About these data: all values are estimated by a machine-learned model of the named method and are neither calculated nor measured. Some random noise has been added.

Surrogate DFT-r2SCAN predicts the interfacial dopant segregation energy for one scandium atom in an interstitial position at the plane of contact between TaC and SiGe(001) (remark: an idealized interface) to be -2.7 eV.
For the separation energy per unit area (after relaxation, impurity kept on the side that minimizes the energy) of the TiN(001)/PtSi(111) (MnP structure) stack with sulfur at a coverage of 0.33 ML between the layers (remark: not checked against measurements), surrogate DFT-r2SCAN yields 0.74 J m⁻².
Surrogate DFT-r2SCAN segregation energy (negative when the best interface site is more stable than a site inside the semiconductor) for the a-Zn₀.₇Zr₀.₃O₁.₃/Si(001) heterointerface hosting silver at an interstitial site (remark: an idealized interface; a learned potential made the glass): -1.31 eV.
We report the surrogate DFT-HSE06 association energy for neutral pair from neutral constituents (isolated defects minus complex) for Sb(S)–Sr(Zn) in zincblende ZnS as -0.3 eV.
The relaxed separation energy per unit area for the Co(0001)/Ta-terminated TaN(101̄1) (tungsten carbide structure) interface after the addition of 0.20 ML of hydrogen (remark: not checked against measurements), according to surrogate DFT-r2SCAN, is 3.7 J m⁻².
When a copper–cobalt defect pair ($\mathrm{Cu_{Si}}$–$\mathrm{Co_{i}}$) in silicon is treated with surrogate DFT-HSE06, the binding energy for neutral defects (isolated defects minus complex) is about 1.63 eV.
For the Ru(0001)/SrO(110) (rock salt structure) stack with chlorine at 8.0 atoms per nm² between the layers (remark: not checked against measurements), the surrogate DFT-r2SCAN film-substrate work of separation (including relaxation, with the impurity remaining on the surface where it is more stable) is 0.74 J m⁻².
We report the surrogate DFT-r2SCAN interfacial work of separation (both surfaces relaxed, impurity retained by the one that binds it more strongly) for Cr(110) on Pd₂Si(101̄1) (Fe2P structure) with 10.6 hydrogen atoms per square nanometre between them (remark: not checked against measurements) as 1.7 J m⁻².
Result for the chlorine-germanium pair (Cl_i–Ge_W) in 2H-tungsten(IV) sulfide (No. 194), surrogate DFT-HSE06 level, pairing energy (neutral defects, positive if bound): about 1.2 eV.
The surrogate DFT-HSE06 prediction for the interstitial trapping energy (energy before capture minus energy after, neutral charge states throughout) of the fluorine interstitial held at a cluster of four Mg substituted next to a vacancy in diamond cubic Si is 4.73 eV.
The table lists the surrogate DFT-r2SCAN minimum segregation energy (interface minus semiconductor interior, at the most favourable site) for one sulfur atom in an interstitial position sitting between the PtGe film and the Si(001) surface (remark: an idealized interface) as -3.57 eV.
Property: interfacial segregation energy (energy at the preferred interface site, taking the semiconductor interior as zero); system: one boron atom in place of a host Si atom at the interface of LaZn₄ on Si(001) (remark: an idealized interface); surrogate DFT-r2SCAN value: about -0.98 eV.
For the C2V complex in diamond cubic Si (Fd-3m) after capturing the scandium interstitial (remark: all defects neutral), the interstitial-to-cluster binding energy at the surrogate DFT-HSE06 level of theory is 5.3 eV.
For the As(Ge)–Ru(Ge) center in diamond-cubic Ge, the complex binding energy (neutral defects, positive means attraction) at the surrogate DFT-HSE06 level of theory is 0.93 eV.
In surrogate DFT-HSE06, the pair binding energy (energy cost of separating the pair) for neutral pair from neutral constituents associated with the Mn(Si)-H(i) associate in 4H-silicon carbide (P63mc, #186) is about 3.11 eV.
Modelling one iron atom in an interstitial position at the interface of Ge(001) with an overlayer of Sb (remark: an idealized interface) with surrogate DFT-r2SCAN, one finds that the solute segregation energy (energy with the dopant at its preferred interface site less that with it in the semiconductor) is about -1.9 eV.
As for the C–P complex (CO–PO) in tetragonal SnO, the complex binding energy for neutral pair from neutral constituents (> 0 is attractive) with surrogate DFT-HSE06 comes out at 1.43 eV.
